Estimates for ideal, clean interfaces

{"formula": "film of tetragonal Gd2BiO2 (001) on cubic Ag (100)", "xc": "ML-predicted r²SCAN+rVV10", "interfacial work of separation [J m⁻²]": 2.07}
{"formula": "film of hexagonal Pt2B (0001) on hexagonal NiSb (10-10)", "xc": "ML-predicted r²SCAN+rVV10", "interfacial work of separation [J m⁻²]": 2.34}
{"formula": "film of tetragonal CuMnAs (001) on tetragonal K2UO4 (001)", "xc": "ML-predicted r²SCAN+rVV10", "remark": "this method failed a lab check: work of separation", "interfacial work of separation [J m⁻²]": 0.43}
{"formula": "film of cubic HoTl (110) on orthorhombic Rb2P3 (111)", "xc": "ML-predicted r²SCAN+rVV10", "remark": "this method failed a lab check: work of separation", "interfacial work of separation [J m⁻²]": 0.99}
{"formula": "film of tetragonal TiAl (101) on tetragonal Ba2ZrS4 (001)", "xc": "ML-predicted r²SCAN+rVV10", "remark": "this method failed a lab check: work of separation", "interfacial work of separation [J m⁻²]": 1.48}
{"formula": "Fm-3m HfN(100) on P21/m NbSe3(10-1)", "xc": "ML-predicted r²SCAN+rVV10", "interfacial work of separation [J m⁻²]": 1.34}
{"formula": "film of W (110) (Im-3m) on rhombohedral RbYS2 (10-14)", "xc": "ML-predicted r²SCAN+rVV10", "remark": "this method failed a lab check: work of separation", "interfacial work of separation [J m⁻²]": 1.15}
{"formula": "Ta (110)/GaN (11−20) (wurtzite type)", "xc": "ML-predicted r²SCAN+rVV10", "remark": "this method failed its lab check", "interfacial work of separation [J m⁻²]": 3.2}
{"formula": "film of trigonal Pr2O2S (0001) on trigonal BiPO4 (0001)", "xc": "ML-predicted r²SCAN+rVV10", "interfacial work of separation [J m⁻²]": 1.08}
{"formula": "film of orthorhombic Ru2Si (001) on tetragonal MgGeP2 (110)", "xc": "ML-predicted r²SCAN+rVV10", "remark": "this method failed a lab check: work of separation", "interfacial work of separation [J m⁻²]": 3.02}
{"formula": "film of cubic Mo (110) on cubic TlCl (100)", "xc": "ML-predicted r²SCAN+rVV10", "remark": "this method failed a lab check: work of separation", "interfacial work of separation [J m⁻²]": 0.61}
{"formula": "RuAl (110)/V2O5 (001) (shcherbinaite type)", "xc": "ML-predicted r²SCAN+rVV10", "remark": "this method failed a lab check: a work of adhesion's change between two substrates", "interfacial work of separation [J m⁻²]": 1.37}